A fitted model's guesses for materials that may not exist:

Sr2CoWO6 [No. 12] by ML-r2SCAN+U → distance to the next valence band of its spin 0.02 eV
film of Pd(111) on C-terminated antiperovskite-type Ti3AlC(001) by ML-r2SCAN+rVV10 → spacing 1.9 Å